Approximate values from a learned model for materials that may not exist (not simulated directly)

1. In in No. 139, single silver impurity atom: ML-DFT-r2SCAN solution energy referenced to the solute's elemental chemical potential 0.30 eV
2. face-centered cubic Rh, single titanium impurity atom: ML-DFT-r2SCAN solution energy referenced to the solute's elemental chemical potential -2.68 eV
3. fcc Ag, single silicon impurity atom: ML-DFT-r2SCAN solution energy referenced to the solute's elemental chemical potential 0.88 eV
4. alpha-Al, single iridium impurity atom: ML-DFT-r2SCAN solution energy referenced to the solute's elemental chemical potential -2.21 eV